formula & symmetry & theory & density ρ [g/cm^3] \\
\hline
ReBaH9 & P6_3/mmc & ML-DFT-r2SCAN & 4.98 \\
HfSi2N4 & P1 & ML-DFT-HSE06 & 5.78 \\